These calculated values have been blurred a little, so none is exact.

Next is P42/mnm GeO2(100) contacted by P4/mmm TiAlN2(001) [rock salt (100)] (remark: this method failed a lab check: a barrier's change between two metals on one substrate), where approximate r²SCAN+rVV10 with HSE06 band edges puts the φ_Bn at about 0.2 eV.
At the approximate r²SCAN with HSE06 band edges level, the φ_Bn for an Er3Si5/Si(111) Schottky contact, with W segregated at the interface (remark: this method failed its lab check; 4f levels left out) is about 0.7 eV.
Evaluating the φ_Bn for Pm-3m ZrRu(100) on R-3m KLaO2(10-14) (remark: this method failed a lab check: a barrier's change between two metals on one substrate) with approximate r²SCAN+rVV10 with HSE06 band edges gives 2.04 eV.
Going by approximate r²SCAN+rVV10 with HSE06 band edges, the φ_Bn for P42/nmc HfO2(101) contacted by P63/mmc Nb2GaC(0001) (remark: this method failed a lab check: a barrier's change between two metals on one substrate) should be about 2.27 eV.
Here the φ_Bn for a C49-TiSi2/Si(111) Schottky contact, with Pt segregated at the interface (remark: this method failed its lab check) is given by approximate r²SCAN with HSE06 band edges as 0.12 eV.
System: the Pt(001)/MgTiO3(10−14) interface; functional: approximate r²SCAN+rVV10 with HSE06 band edges; φ_Bn: 2.20 eV.
